These calculated values have been blurred a little, so none is exact

1. Si2N2O (Cmc21), Cl migration by the interstitial mechanism, orthorhombic, charge +1: approximate DFT-HSE06 migration energy barrier along the [0 0 1] direction 1.06 eV